Estimates, from a fitted model

# ML-estimated polycrystalline bulk modulus [GPa]; ML-estimated formation energy [eV/atom]; ML-estimated Debye temperature [kelvin]
TiBeO3 | 188 -3.19 774
YRu2Sb2 | 109 -0.60 261
Sr(SH)2 | 20.8 -1.10 236
FeLa3S6 | 68 -2.05 277
Li3VBi4O10 | 54 -1.78 280
Tb2GdO2 | 93 -2.55 289
Fe0.6Tc0.4 | 219 0.00 450
Ba7Sn2O3 | 43.5 -1.74 211
NbCu6Se5 | 57 -0.40 237
BeO0.3Se0.7 | 107 -1.43 523
Ca0.92Sr0.08CO3 (Pnma, orthorhombic) | 69 -2.53 486
Li3Mo4 | 103 0.14 355
Cs4Mg3Br10 | 16.0 -2.01 141
Ti3Si0.83Ge0.17C2 | 181 -0.90 769
cerium dodecaboride | 222 -0.37 975
SrMg(GeO3)2 | 99 -2.59 467
Ta0.96Mo0.04 | 202 -0.02 265
Ta4Se12Br | 36.0 -0.72 177
CeDy4ZnO9 | 145 -3.56 393
Fe0.74Mn0.26 | 140 0.00 453
HoHGe | 93 -0.75 353
Pt2C2 | 234 0.29 319
Cr1.97Fe0.03O3 | 231 -2.34 701
CuVO2 | 154 -1.87 446
Mg0.8Mn0.2Cr2S4 | 89 -1.09 371
chromium arsenate (Cmcm, orthorhombic) | 89 -1.83 537
NOV | 119 -1.54 542
O2PbSr | 72 -2.08 264
Ca3Eu2(SiS4)3 | 50 -1.69 288
Cr2Mo3N | 273 -0.19 427
Zr0.94Sn0.06C0.94 | 210 -1.02 662
Rb2SrTa2O7 | 95 -2.99 375